ML-HSE06 on a learned potential's paths gives V_Sr migration in SrCu2O4 [I41/a] (ion charge: 2, path: the easiest) a migration energy of 1.79 eV.
an ML model of the study of adsorption in HSE06+D4 (starting from r2SCAN's structures) gives the (0001) surface plane of Pt2GaSb [P-6m2] a H adsorption energy (HSE06+D4) of -0.38 eV.
ML-r2SCAN+rVV10 with HSE06 band edges predicts that P6/mmm SrAg5(10-10) on P-4m2 InGaAs2(100) [zincblende (110)], fit 4 (remark: this method failed a lab check) has a Schottky barrier Φ_n of 0.15 eV.
ML-r2SCAN with HSE06 band edges gives the interface between YRh2 and AlN (10-10) (remark: this method failed a lab check) a Schottky barrier Φ_n of 3.04 eV.
ML-r2SCAN+rVV10 with HSE06 band edges predicts that the hexagonal TiB2 (0001)/trigonal Si3N4 (10-10) interface (remark: this method failed a lab check) has a Schottky barrier Φ_n of 3.66 eV.
ML-DFT-r2SCAN gives NaLuW2O8 [C2/c] a total (electronic + ionic) dielectric constant of 13.4.
ML-HSE06 + SOC gives an In0.125Al0.3125Ga0.5625As/Al0.25Ga0.75As0.5Sb0.5 heterostructure on a (001) InP substrate (remark: this method failed a lab check) a VBO (In0.125Al0.3125Ga0.5625As relative to Al0.25Ga0.75As0.5Sb0.5) of -0.31 eV.
ML-r2SCAN+rVV10 gives La2AsC [Immm] an incompressibility of 68 GPa.
ML-DFT-r2SCAN gives paired Sc-on-Pt and Pt-on-Sc antisites in Hf6Sc15B2Pt9 [P63/mcm] (charge: 0) an energy required to interchange two atoms on nearby lattice sites of 2.12 eV.
ML-r2SCAN, from the Fermi surface gives YAg3Ga2 [Cmcm] an average unscreened plasma frequency of 4.16 eV.
an ML model of a dielectric-dependent hybrid + SOC gives SrGeO3/CaZr0.5Ge0.5O3 on AgNbO3(001) (remark: this method failed a lab check) a VBO (SrGeO3 relative to CaZr0.5Ge0.5O3) of 0.47 eV.
ML-r2SCAN+rVV10 gives K4TeS5 [Pmmn] a heat of formation of -0.92 eV atom⁻¹.
ML-r2SCAN+rVV10 gives Tl2BeSnTe4 [I-42m] (remark: without LO-TO splitting) a highest phonon wavenumber at q = 0 (without LO–TO splitting) of 407 cm-1.
ML-r2SCAN with HSE06 band edges predicts that the interface between PdCu3 and Ge (001) (remark: this method failed a lab check) has a Schottky barrier Φ_n of 0.58 eV.
ML-r2SCAN+rVV10 with HSE06 band edges predicts that the pyrite CuS2 (100)/tetragonal Bi2O2Te (112) interface (remark: this method failed a lab check) has a Schottky barrier Φ_n of 0.12 eV.
ML-B3LYP predicts that Np6Cd2SiSe10S4 [P-1] (remark: without LO-TO splitting) has a highest phonon wavenumber at q = 0 (without LO–TO splitting) of 416 cm-1.
ML-DFT-r2SCAN predicts that a dilute Ba solute in Fe [P4132] has an enthalpy of dissolution of the solute from its elemental form of 5.64 eV.
ML-DFT-r2SCAN gives Ta3Ti9Mn4Al2Co2Se9 [C2] a plasma frequency of 1.32 eV.
ML-r2SCAN+rVV10 gives the Sb (0001)/SnS2 monolayer contact an unrelaxed W_sep of 0.28 J/m^2.
ML-r2SCAN+rVV10 predicts that Li3TlF6 [P-1] has an electron band mass of 0.97 m_0.
ML-DFT-r2SCAN predicts that non-crystalline 63.7SiO2-22.3Ta2O5-5.1La2O3-8.9TiO2 (mol%) (remark: a learned potential made the glass) has a formation energy per atom (ΔE_f) of -3.00 eV atom⁻¹.
an ML model of a learned potential gives non-crystalline 38.9La2O3-50SiO2-11.1TiO2 (mol%) a density of 4.91 g/cc.
ML-r2SCAN+rVV10 with HSE06 band edges predicts that R-3m KYS2(10-14) on Pnma BaI2(100) has a VBO (KYS2 relative to BaI2) of 0.71 eV.
ML-DFT-r2SCAN gives Nd2Ir3Ge [R-3m] a heat of formation of -0.78 eV atom⁻¹.
ML-DFT-r2SCAN gives the interface between Tl3Y and amorphous Al2O3, interfacial oxygen 4.5 nm⁻² (remark: a learned potential made the glass) a rigid work of separation of 2.93 J/m^2.
ML-DFT-r2SCAN predicts that a neutral missing O atom in In3Sc5O12 [P1] (O-rich growth conditions) has a formation energy E_f of 4.72 eV.
ML-DFT-r2SCAN predicts that CdTe2 [P21/c] has an effective hole mass of 0.44 m_0.
ML-DFT-r2SCAN predicts that CaAlAsO [P63mc] has an effective hole mass of 0.64 m_0.
ML-DFT-r2SCAN gives Ta2Ru3Cd2 [R-3] a plasma frequency of 2.61 eV.
ML-r2SCAN with HSE06 band edges gives the interface between Sc3In and AlN (0001) (remark: this method failed a lab check) a Schottky barrier Φ_n of 2.78 eV.
ML-r2SCAN+rVV10 predicts that Tl4Zn3Hg3O8 [C2/c] has an effective hole mass of 2.16 m_0.
ML-HSE06 + SOC gives In0.625Ga0.375As/Zn0.125Mg0.875S0.375Te0.625 on GaSb(001) (remark: this method failed a lab check) a CBO (Zn0.125Mg0.875S0.375Te0.625 relative to In0.625Ga0.375As) of 1.49 eV.